Approximate values from a learned model for real and hypothetical materials (not first-principles results):

ML-DFT-r2SCAN predicts that (SiO2)0.734(Ta2O5)0.171(La2O3)0.095 glass (remark: a learned potential made the glass) has an estimated gap with tail states of 4.05 eV.
ML-DFT-HSE06 gives Ge31As23Te5Se41 glass (at.%) (remark: a learned potential made the glass) an estimated gap without tail states of 1.79 eV.
ML-DFT-r2SCAN gives (Ga2O3)0.304(SrO)0.551(Sc2O3)0.145 glass (remark: a learned potential made the glass) an estimated gap with tail states of 3.58 eV.
ML-DFT-HSE06 predicts that As12Se88 glass (at.%) (remark: a learned potential made the glass) has an estimated gap without tail states of 2.17 eV.